ML-r²SCAN+rVV10 with independent particles and HSE06's gap predicts that monoclinic RbIn$_{2}$CuS$_{4}$ (rubidium indium copper sulfide) in P2$_{1}$/c has a Abbe number of 10.6.

ML-r²SCAN predicts that tetragonal Fe$_{3}$CoIr$_{12}$ intermetallic in P4/mmm has a cohesive energy of 6.58 eV/atom.